Estimates for ideal, clean interfaces

Calculations on hexagonal NbN(10-11) grown on hexagonal WB2(0001) with surrogate r²SCAN+rVV10 yield a work per unit area to separate the interface into two free surfaces of 4.5 J/m^2.
Calculations on tetragonal W5Si3(110) grown on orthorhombic BaPd(010) with surrogate r²SCAN+rVV10 yield a work per unit area to separate the interface into two free surfaces of 1.8 J/m^2.
With surrogate r²SCAN+rVV10, we obtain for W(100) (Im-3m) grown on tetragonal W2B(001) a work per unit area to separate the interface into two free surfaces of 6.2 J/m^2.
Calculations on rhombohedral MgAl2Se4(0001) grown on hexagonal WSe2(0001) with surrogate r²SCAN+rVV10 yield a work per unit area to separate the interface into two free surfaces of 0.2 J/m^2.
With surrogate r²SCAN+rVV10, we obtain for K(110) on top of ζ-Fe2N-type Mo2C(101) (remark: this method has passed no lab check, and failed one on pairs that react) a reversible work per unit area to separate the interface into two free surfaces of 1 J/m^2.
With surrogate r²SCAN+rVV10, we obtain for C2/m Ni3Sn4(001) on P21/m HfS3(001) (remark: this method failed a lab check: work of separation) a work per unit area to separate the interface into two free surfaces of 0.7 J/m^2.
With surrogate r²SCAN+rVV10, we obtain for P-6m2 TaN(10-11) on F-43m CdS(110) (remark: this method failed a lab check: work of separation) a work per unit area to separate the interface into two free surfaces of 2.5 J/m^2.
Calculations on tetragonal Fe2B(101) grown on trigonal Ti3O(10-10) with surrogate r²SCAN+rVV10 yield a work per unit area to separate the interface into two free surfaces of 4.3 J/m^2.